In place of calculations or measurements, all entries below give a machine-learned model's estimate of what the named method would yield. Some random noise has been added.

We report the ML-estimated HSE06 binding energy (separated minus paired, all defects neutral) for a single Cl adatom immediately neighbouring one Zn atom in place of a host Te atom in monolayer MoTe2 as 2.5 eV.
With the ML-estimated HSE06 functional, the defect binding energy (pair and separate parts all uncharged, positive means bound) for the Pt adatom next to a single B adatom in monolayer WSe2 works out to 1.3 eV.
The ML-estimated HSE06 binding energy (energy released when two neutral defects form a neutral pair) for a pair of adjacent defects in AlAs comprising the La-on-Al substitution and Bi at a site normally held by As is 0.0 eV.
For a system consisting of the Ag interstitial with Bi substituting for N as its nearest neighbour in wurtzite GaN, the ML-estimated HSE06 pairing energy (isolated neutral defects minus neutral pair, positive if bound) is about 0.6 eV.
Applied to Ba at a site normally held by Mg adjacent to Zr substituting for Mg in rock-salt MgO, ML-estimated HSE06 gives the pairing energy (isolated neutral defects minus neutral pair, positive if bound) as 0.99 eV.
